Machine-learning estimates, not calculations

Within ML-estimated r2SCAN+rVV10, NaCl-type KH (100)/tetragonal CaHCl (001) is found to have an ideal work of separation (W_sep) of 0.24 J m⁻².
Within ML-estimated r2SCAN+rVV10, Pm-3m ScPt(110) on I4/mmm In(110) is found to have an ideal work of separation (W_sep) of 1.71 J m⁻².
hexagonal Cr2AlC (10-10)/cubic YZn (100) was studied in ML-estimated r2SCAN+rVV10, where its ideal work of separation (W_sep) equals 2.56 J m⁻².
orthorhombic Ni2Si (101)/Co2Si-type Ni2Ge (101) was studied in ML-estimated r2SCAN+rVV10, where its ideal work of separation (W_sep) equals 4.29 J m⁻².
Within ML-estimated r2SCAN+rVV10, tetragonal InGaAs2 (100) [zincblende (110)]/cubic CdSe (100) is found to have an ideal work of separation (W_sep) of 0.88 J m⁻².
tetragonal Ti2N (110)/cubic PtAl (111) was studied in ML-estimated r2SCAN+rVV10, where its ideal work of separation (W_sep) equals 4.91 J m⁻².
Within ML-estimated r2SCAN+rVV10, cubic TaC (100)/rhombohedral CuFeO2 (01-12) (remark: this method failed a lab check: work of separation) is found to have an ideal work of separation (W_sep) of 2.15 J m⁻².
TiSi2 (001) (Fddd)/tetragonal AlInP2 (100) [zincblende (110)] was studied in ML-estimated r2SCAN+rVV10 (remark: this method failed a lab check: work of separation), where its ideal work of separation (W_sep) equals 1.55 J m⁻².
cubic MgAu (110)/orthorhombic perovskite YScO3 (100) was studied in ML-estimated r2SCAN+rVV10 (remark: this method failed a lab check: work of separation), where its ideal work of separation (W_sep) equals 1.34 J m⁻².
P4/mmm MnAl(001) on P63/mmc Os(10-11) was studied in ML-estimated r2SCAN+rVV10, where its ideal work of separation (W_sep) equals 5.5 J m⁻².
Within ML-estimated r2SCAN+rVV10, face-centered cubic Th (100)/calcium ferrite-type SrIn2O4 (001) (remark: this method failed a lab check: work of separation) is found to have an ideal work of separation (W_sep) of 3.16 J m⁻².
Within ML-estimated r2SCAN+rVV10, Pm-3m ZrIr3(111) on P6/mmm MgB2(0001) is found to have an ideal work of separation (W_sep) of 5.32 J m⁻².